Crystal	Symmetry	Method	Electron effective mass in the ab plane [m₀]
Sb2Se3O8	P63mc	ML-r2SCAN+U	1.44